crystal; space group; theory; absolute spin polarisation at the Fermi level [%]
In3 Ni12 Zn1; P4/mmm; ML-r2SCAN meta-GGA; 60.1
EuGa3; P-1; ML-r2SCAN meta-GGA; 1.3
B2 Ga1 Ni3; C2/m; ML-r2SCAN meta-GGA; 2.4
Os1 Si3 Ta8 Ti3 Zr6; P4₂/nnm; ML-r2SCAN meta-GGA; 0.6